(010)-oriented BaNiCrF7 surface in P2_1/c by ML-r²SCAN+U -> ionization energy 6.76 eV
GdB6 on top of α-Ga2O3(0001) by ML-r²SCAN with HSE06 band edges (remark: this method failed a lab check; 4f levels left out) -> electron barrier 0.05 eV
ZnGa2O4(100)/InP(110) junction by ML-r²SCAN+rVV10 (remark: this method failed a lab check) -> work of separation 1.61 J/m²
(013)-oriented CsMgScF6 surface in Imma by ML-r²SCAN -> surface energy 0.57 J/m2